Surrogate-model predictions

ML-estimated HSE06 run on HfO2 (Pca21), complex of substitutional Si on the Hf sublattice and W replacing a Hf atom (remark: shallow levels aren't counted) finished: transition level below conduction band (+2/+1) = 2.79 eV